Machine-learning estimates, not calculations

## Pt(111) on top of NaCl(001) (rock salt structure)
surrogate r2SCAN+rVV10 results
remark: this method failed a lab check: a work of adhesion's change between two substrates
work of separation: 0.54 J/m²

## Pm-3m TbHg(111) on R-3m B6O(0001)
surrogate r2SCAN+rVV10 results
remark: this method failed a lab check: work of separation
work of separation: 3.5 J/m²

## Pd(111) (Fm-3m) on a K2Se(111) (Fm-3m) substrate
surrogate r2SCAN+rVV10 results
remark: this method failed a lab check: work of separation
work of separation: 0.81 J/m²

## Nb(110) (Im-3m) on a BaWO4(001) (I41/a) substrate
surrogate r2SCAN+rVV10 results
remark: this method failed a lab check: work of separation
work of separation: 1.42 J/m²

## Pa(110) (I4/mmm) on a BaSiO3(001) (P212121) substrate
surrogate r2SCAN+rVV10 results
remark: this method failed a lab check: work of separation
work of separation: 1.35 J/m²

## Pt2Ge3(001) (Pnma) on a ZrC(100) (Fm-3m) substrate
surrogate r2SCAN+rVV10 results
work of separation: 2.19 J/m²

## AgMg(110) on RuSi(110) (caesium chloride structure)
surrogate r2SCAN+rVV10 results
remark: this method has passed no lab check, and failed one on pairs that react
work of separation: 2.53 J/m²

## Co(111) (Fm-3m) on a TaB2(10-11) (P6/mmm) substrate
surrogate r2SCAN+rVV10 results
work of separation: 4.26 J/m²

## WC(11-20) (P-6m2) on a NbAs(001) (I41md) substrate
surrogate r2SCAN+rVV10 results
work of separation: 4.77 J/m²

## Ti3SiC2(0001) (P63/mmc) on an InP(111)A (F-43m) substrate
surrogate r2SCAN+rVV10 results
remark: this method failed a lab check: work of separation
work of separation: 3.29 J/m²

## RuO2(101) (P42/mnm) on a Sn2S3(001) (Pnma) substrate
surrogate r2SCAN+rVV10 results
remark: this method failed a lab check: work of separation
work of separation: 0.68 J/m²

## NbN(100) (Fm-3m) on a CoSi(100) (P213) substrate
surrogate r2SCAN+rVV10 results
work of separation: 2.77 J/m²

## WSi2(110) (I4/mmm) on an AgInO2(01-12) (R-3m) substrate
surrogate r2SCAN+rVV10 results
remark: this method failed a lab check: work of separation
work of separation: 1.81 J/m²

## BiTi8O7(010) (Cmmm) on a Mo(111) (Im-3m) substrate
surrogate r2SCAN+rVV10 results
work of separation: 2.78 J/m²

## Pnnm CuSe2(010) on P63/m Ti3Se4(10-10)
surrogate r2SCAN+rVV10 results
work of separation: 1.42 J/m²

## Fd-3m Ti2C(110) on P63/mmc Cd(10-10)
surrogate r2SCAN+rVV10 results
work of separation: 3.35 J/m²